Approximate values: calculated results with some random noise added.

Going by approximate HSE, the association energy (E_F at midgap, positive means attraction) for substitutional F on the O site neighboring substitutional Ta on the Sn site in tetragonal rutile tin dioxide should be -0.63 eV.
For reference, the approximate HSE association energy (Hf_Si× + Hf_Si× → (Hf_Si–Hf_Si)×, positive means attraction) for Hf on Si's site next to Hf on Si's site in alpha-quartz SiO2 (P3221) is about -0.38 eV.
[approximate HSE] The segregation energy E_seg from the Si₀.₇₅Ge₀.₂₅ interior for the Si-on-Si₀.₇₅Ge₀.₂₅(001) heterojunction with Mg incorporated on an interfacial Ge or Si lattice site (1.66×10¹⁴ atoms/cm²) (remark: the alloy is an ordered stand-in) is about -0.1 eV.
Applied to substitutional Sc on the Si site neighboring Si on the C site in 4H-silicon carbide, approximate r²SCAN gives the (-1/0) thermodynamic transition level above the valence band edge as about 1.30 eV.
Evaluating the ΔE_c (second layer relative to the first layer) for Ga₀.₃₇₅In₀.₆₂₅P/Ga₀.₈₁₂₅In₀.₁₈₇₅P, (110) orientation, at the in-plane lattice constant of GaAs with approximate HSE06 + SOC gives about 0.02 eV.
What does approximate r²SCAN+rVV10 with HSE06 band edges give for the p-SBH of a PtSe₂(0001)/Ca₃PN(110) stack (remark: this method failed a lab check: a barrier's change between two metals on one substrate)? -0.2 eV.
If approximate HSE is used for substitutional W on the Mo site neighboring H in an interstitial position in 2H-molybdenum disulfide, the resulting association energy (E_F at the VBM, positive means attraction) is 0.10 eV.
For an interstitial fluorine atom at the interface of Al₀.₅Ga₀.₅As grown on (001)-oriented GaAs (1.56×10¹⁴ atoms/cm²), the energy of an interstitial in GaAs away from the interface, relative to the main interface site at the approximate r²SCAN level of theory is about 0.81 eV.
The approximate HSE result for the association energy (E_F at the VBM, positive means attraction) of a vacancy of O next to a vacancy of O in alpha-Al2O3 (R-3c) is -0.81 eV.
Method: approximate r²SCAN; property: (0/+2) thermodynamic transition level above the valence band edge; structure: a vacant O site in alpha-tin monoxide; value: -0.2 eV.
Within approximate r²SCAN, the shift in band alignment of Si₀.₅Ge₀.₅ with respect to silicon for O as an interstitial at the interface of Si0.5Ge0.5 on Si(110) (0.6×10¹⁴ per cm²) (remark: the alloy is an ordered stand-in) comes to -0.01 eV.
For the ΔE_m ([0 0 1] direction) for migration of the Mn interstitial in orthorhombic disilicon dinitride oxide (Cmc2₁, +2 charge state, unpaired electrons: 5), the approximate HSE value is 0.82 eV.
Here the p-SBH for the Nb₃Rh/Si(111) interface (remark: this method failed its lab check) is given by approximate r²SCAN with HSE06 band edges as 0.61 eV.
In the approximate r²SCAN description of substitutional Cd on the Ga site neighboring substitutional P on the N site in wurtzite gallium nitride (P6₃mc) (remark: Cd_Ga–P_N can rearrange into a lower defect), the minimum energy found with respect to the nearest pair for charge -1 and defect–defect distance 3.74 Å is about -0.3 eV.
For a system consisting of P3221 SiO2(10-10) on P63/mmc MoS2(0001), the approximate r²SCAN+rVV10 separation work is about 0.29 J m⁻².
For reference, the approximate r²SCAN solute segregation energy at the strongest trapping site for Ru solute in Pd at 800 K is -0.46 eV.
Approximate r²SCAN | crystalline Hf₃Nb/a-ZrO₂, interfacial oxygen 4.5 nm⁻² (remark: a learned potential made the glass) | W_sep (unrelaxed) | about 3.25 J m⁻²
Entry for crystalline Ti₃Au/a-HfO₂, interfacial oxygen 4.5 nm⁻² (remark: a learned potential made the glass; doubtful): approximate r²SCAN with HSE06 band edges p-SBH = about 3.87 eV.
